Calculated results with some random noise added

approximate hybrid DFT (HSE06) gives a pair made of a carbon substitutional and an arsenic substitutional in Ge a binding energy E_b for (As_Ge-C_Ge)[+] from As_Ge[+] + C_Ge[0] (energy cost of separating the pair) of -0.64 eV.